Estimates for ideal, clean interfaces

With ML-r2SCAN+rVV10, we obtain for P4/mmm MnPt(101) grown on P6/mmm CoSn(20-21) a work of separation W_sep of 2.88 J m-2.

With ML-r2SCAN+rVV10, we obtain for Pnma NiGe(101) grown on P6/mmm YB2(10-10) a work of separation W_sep of 4.09 J m-2.

Calculations on P6/mmm YSi2(11-20) grown on Pnma ZrPtGe(101) with ML-r2SCAN+rVV10 yield a work of separation W_sep of 2.45 J m-2.

Calculations on Im-3m W(110) grown on C2/c ZnSiO3(110) with ML-r2SCAN+rVV10 (remark: this method failed a lab check: work of separation) yield a work of separation W_sep of 1.98 J m-2.

With ML-r2SCAN+rVV10, we obtain for Pm-3n Mo3Si(100) grown on P4/mbm RbAlF4(001) (remark: this method failed a lab check: work of separation) a work of separation W_sep of 0.37 J m-2.

Calculations on Pm-3m RuAl(111) grown on Im-3m K(111) with ML-r2SCAN+rVV10 yield a work of separation W_sep of 1.48 J m-2.

With ML-r2SCAN+rVV10, we obtain for Y(0001) bonded to ReB2(11−20) (remark: this method has passed no lab check, and failed one on pairs that react) a work of separation W_sep of 3.95 J m-2.

With ML-r2SCAN+rVV10, we obtain for Pm-3m PrHg(110) grown on R-3 MgTiO3(01-12) (remark: this method failed a lab check: work of separation) a work of separation W_sep of 1.24 J m-2.

With ML-r2SCAN+rVV10, we obtain for R-3m RbSmO2(0001) on P-3m1 La2O3(01-11) a work of separation W_sep of 0.2 J m-2.

With ML-r2SCAN+rVV10, we obtain for Cmcm Pd3Te2(010) grown on Fm-3m Ag(110) a work of separation W_sep of 1.94 J m-2.

With ML-r2SCAN+rVV10, we obtain for I4mm BaSrTi2O6(100) [perovskite (110)] on Pnma Sb2S3(100) a work of separation W_sep of 0.42 J m-2.

With ML-r2SCAN+rVV10, we obtain for P63/mmc Zr2InN(0001) on Pm-3m SrTl(111) a work of separation W_sep of 2.49 J m-2.